Estimates for ideal, clean interfaces

## B2 YAg (110) on 1T'-MoTe₂ (001)
surrogate r2SCAN+rVV10 results
work per unit area to separate the interface into two free surfaces: 1.45 J m⁻²

## orthorhombic Mo₂C (010) on rhombohedral MgPdF₆ (01-12)
surrogate r2SCAN+rVV10 results
remark: this method failed a lab check: work of separation
work per unit area to separate the interface into two free surfaces: 4.73 J m⁻²

## rhombohedral MgCN₂ (01-12) on trigonal CdAs₂O₆ (10-10)
surrogate r2SCAN+rVV10 results
work per unit area to separate the interface into two free surfaces: 0.8 J m⁻²

## rhombohedral Ni₃S₂ (01-12) on cubic ScPd₃ (110)
surrogate r2SCAN+rVV10 results
work per unit area to separate the interface into two free surfaces: 3.43 J m⁻²

## cubic FeCo (110) on tetragonal Cu₂S (101)
surrogate r2SCAN+rVV10 results
remark: this method failed a lab check: work of separation
work per unit area to separate the interface into two free surfaces: 2.45 J m⁻²

## antifluorite Ir₂P (111) on monoclinic LaNbO₄ (22-1)
surrogate r2SCAN+rVV10 results
remark: this method failed a lab check: work of separation
work per unit area to separate the interface into two free surfaces: 1.14 J m⁻²

## tetragonal NbP (101) on hexagonal Co (0001)
surrogate r2SCAN+rVV10 results
work per unit area to separate the interface into two free surfaces: 3.78 J m⁻²

## SrF₂ (111)/Cu₃Au (111) interface
surrogate r2SCAN+rVV10 results
remark: this method failed a lab check: a work of adhesion's change between two substrates
reversible work per unit area to separate the interface into two free surfaces: 0.48 J m⁻²

## fcc Th (100) on cubic Li₂Se (110)
surrogate r2SCAN+rVV10 results
remark: this method failed a lab check: work of separation
work per unit area to separate the interface into two free surfaces: 0.85 J m⁻²

## cubic Fe (110) on tetragonal HfH₂ (101)
surrogate r2SCAN+rVV10 results
work per unit area to separate the interface into two free surfaces: 3.46 J m⁻²

## cubic SrTiO₃ (100) on orthorhombic Rh₂S₃ (100)
surrogate r2SCAN+rVV10 results
work per unit area to separate the interface into two free surfaces: 0.81 J m⁻²

## P63/mmc Hf(10-10) on Pm-3m LiTl(110)
surrogate r2SCAN+rVV10 results
work per unit area to separate the interface into two free surfaces: 2.13 J m⁻²